Surrogate-model predictions

surrogate r2SCAN+rVV10 predicts that the Sn(100)/BeSiN2(100) interface (remark: this method failed a lab check: work of separation) has a work of separation (WoS) of 1.51 J/m^2.

surrogate r2SCAN+rVV10 gives the TiSi2(010) [Fddd]/Te2O5(001) interface (remark: this method failed a lab check: work of separation) a work of separation (WoS) of 2.06 J/m^2.

surrogate r2SCAN+rVV10 gives Pd(001) in contact with MoO3(100) (molybdite type) (remark: this method failed a lab check: a work of adhesion's change between two substrates) an interfacial cleavage energy of 0.98 J/m^2.

surrogate r2SCAN+rVV10 gives the FeAl3Si2(100)/NdSe(100) interface a work of separation (WoS) of 1.43 J/m^2.

surrogate r2SCAN+rVV10 predicts that the Si(100)/CdZnTe2(001) [zincblende (100)] interface has a work of separation (WoS) of 1.1 J/m^2.

surrogate r2SCAN+rVV10 predicts that the YAg(110)/Sb2Te3(0001) interface (remark: this method failed a lab check: work of separation) has a work of separation (WoS) of 1.48 J/m^2.

surrogate r2SCAN+rVV10 predicts that the Dy(10-11)/HfSe2(0001) interface (remark: this method failed a lab check: work of separation) has a work of separation (WoS) of 1.83 J/m^2.

surrogate r2SCAN+rVV10 predicts that the ZrMo2(111)/SrMnO3(111) interface (remark: this method failed a lab check: work of separation) has a work of separation (WoS) of 4.55 J/m^2.

surrogate r2SCAN+rVV10 gives the SrHfO3(010)/Cs2Se3(010) interface a work of separation (WoS) of 0.62 J/m^2.

surrogate r2SCAN+rVV10 predicts that Nb(110) in contact with Li2SiO3(100) (lithium metasilicate type) (remark: this method failed a lab check: a work of adhesion's change between two substrates) has an interfacial cleavage energy of 0.74 J/m^2.

surrogate r2SCAN+rVV10 predicts that the rhombohedral GeTe(11-20)/NbRuSb(110) interface has a work of separation (WoS) of 2.1 J/m^2.

surrogate r2SCAN+rVV10 predicts that the Co2Si(101)/AgYTe2(101) interface (remark: this method failed a lab check: work of separation) has a work of separation (WoS) of 2.02 J/m^2.

surrogate r2SCAN+rVV10 gives Cmc21 Si2N2O(110) on Fdd2 PtF4(010) a work of separation (WoS) of 2.75 J/m^2.

surrogate r2SCAN+rVV10 gives the BaSe(100)/AlTaO4(010) interface a work of separation (WoS) of 1.36 J/m^2.

surrogate r2SCAN+rVV10 predicts that the Ir2Si(001)/SrF2(111) interface (remark: this method failed a lab check: work of separation) has a work of separation (WoS) of 0.48 J/m^2.

surrogate r2SCAN+rVV10 predicts that the HoTl(111)/VIr3(100) interface has a work of separation (WoS) of 3.97 J/m^2.

surrogate r2SCAN+rVV10 gives Ag(001) on LiCl(001) (rock salt structure) (remark: this method failed a lab check: a work of adhesion's change between two substrates) an interfacial cleavage energy of 0.38 J/m^2.

surrogate r2SCAN+rVV10 gives P63/mmc PdTe(10-10) on P4/nmm LaOCl(001) (remark: this method failed a lab check: work of separation) a work of separation (WoS) of 0.27 J/m^2.

surrogate r2SCAN+rVV10 gives the NbO(110)/tetragonal BaTiO3(100) interface (remark: this method failed a lab check: work of separation) a work of separation (WoS) of 1.81 J/m^2.

surrogate r2SCAN+rVV10 gives the CuAu3(111)/BaTiF6(01-12) interface (remark: this method failed a lab check: work of separation) a work of separation (WoS) of 0.42 J/m^2.

surrogate r2SCAN+rVV10 predicts that the Hf(10-11)/Tb(0001) interface has a work of separation (WoS) of 2.87 J/m^2.

surrogate r2SCAN+rVV10 gives Al(001) in contact with Y2Si2O7(111) (thortveitite type) (remark: this method failed a lab check: a work of adhesion's change between two substrates) an interfacial cleavage energy of 0.9 J/m^2.

surrogate r2SCAN+rVV10 predicts that Pbcn W2C(101) on Pm-3n Mo3Ga(111) has a work of separation (WoS) of 5.3 J/m^2.

surrogate r2SCAN+rVV10 gives P63/mmc C(0001) on I4/mcm SrS2(100) (remark: this method failed a lab check: work of separation) a work of separation (WoS) of 0.27 J/m^2.